two-layer AgC$_{2}$NH$_{2}$Br slab by ML-r2SCAN+rVV10 (remark: this method failed a lab check) -> work of separation 0.304 J/m²
Rb$_{2}$Te(111) [Fm$\bar{3}$m]/SrGd$_{2}$O$_{4}$(001) [Pnma] heterointerface by ML-r2SCAN+rVV10 with HSE06 band edges (remark: 4f levels left out) -> valence offset (film less substrate) 1.50 eV
Mg$_{2}$Pt$_{5}$Ga(1 1 1) surface in Pbam by ML-r²SCAN -> work function 4.65 eV
TlGeSbO6 in P312 by ML-r²SCAN -> energy of formation -1.43 eV per atom
CaLaAlO$_{4}$ in P2$_{1}$2$_{1}$2$_{1}$, promethium-on-calcium substitution (Pm$_{Ca}$), in the growth that favours it most by ML-r2SCAN with HSE06 band edges (remark: further charges may be stable) -> formation energy with Fermi level in mid gap -1.09 eV
SrCN$_{2}$(11$\bar{2}$0) [R$\bar{3}$m]/TlInTe$_{2}$(110) [I4/mcm] heterointerface by ML-r2SCAN+rVV10 with HSE06 band edges -> valence offset (film less substrate) -1.09 eV
V$_{2}$Se$_{9}$(110) [C2/c] on an Ag(111) [Fm$\bar{3}$m] substrate by ML-r2SCAN+rVV10 (remark: this method failed a lab check) -> work of separation 0.93 J/m²
Sc$_{18}$Mn$_{3}$MoIr$_{16}$ in C2, pair of Mo_Ir and Ir_Mo antisite defects, charge: 0 by ML-r²SCAN -> energy to exchange two nearby atoms 0.15 eV
Mo3Y on amorphous HfSiO4 by ML-r²SCAN (remark: a learned potential made the glass; this method failed a lab check) -> effective work function 3.74 eV
AgBiP$_{2}$O$_{7}$ in R3, pair of Bi_P and P_Bi antisite defects, charge: 0 by ML-r²SCAN -> energy to exchange two nearby atoms 2.88 eV
I4/mmm In(101) on P-43m Cu3VS4(100) by ML-r2SCAN+rVV10 with HSE06 band edges (remark: this method failed a lab check) -> electron barrier 0.63 eV
Ca$_{3}$Ni$_{3}$Sn$_{2}$ in Pnma by ML-r²SCAN -> shear modulus 28.5 GPa
amorphous Sc0.5Ga0.5O1.09N0.27 on 4H-SiC by ML-r2SCAN with hybrid band edges (remark: a learned potential made the glass; this method failed a lab check) -> electron barrier -0.15 eV
yttrium fluoroselenide in P6$_{3}$/mmc by ML-r²SCAN -> mean lattice thermal conductivity with one isotope of each element at 300 K by the Boltzmann equation in r2SCAN 6.3 W/(m K)
glassy germanium-antimony-tellurium (24 at.% Ge, 9 at.% Sb and 67 at.% Te) by an ML model of a learned potential -> density 5.54 g/cm³
SrNb$_{2}$O$_{4}$ in Pbcm, chlorine-on-oxygen substitution (Cl$_{O}$) by ML-DD-RSH-CAM (remark: further charges may be stable) -> transition level above valence band (+1/0) 0.76 eV
junction between In$_{0.75}$Ga$_{0.25}$P and GaAs (substrate: GaP(001)) by ML-HSE06 + SOC (remark: this method failed a lab check) -> electron barrier from the first layer into the second 0.24 eV
junction between Al$_{0.6875}$Ga$_{0.3125}$Sb and InAs$_{0.875}$Sb$_{0.125}$ (substrate: GaSb(001)) by ML-HSE06 + SOC (remark: this method failed a lab check) -> hole barrier from the first layer into the second 0.18 eV
GaCrO$_{4}$ in Cmmm by ML-r2SCAN+U -> estimated band gap 0.00 eV
Zn2Al5 in Immm, neutral Zn vacancy, Zn-rich by ML-r²SCAN -> defect formation energy 0.33 eV
KRb(SeH)$_{2}$ in Pm by ML-r2SCAN+rVV10 -> hole mass 1.60 m_e
copper magnesium tin sulfide in P$\bar{1}$ by ML-r2SCAN+rVV10 -> shear modulus 26.0 GPa
Th$_{3}$MoN$_{6}$ in Cmc2$_{1}$ by ML-r²SCAN -> mean lattice thermal conductivity with one isotope of each element at 300 K by the Boltzmann equation in r2SCAN 5.2 W/(m K)
AuCu2NbSe4 in P-42m, (001) surface by ML-r²SCAN -> ionization potential 4.79 eV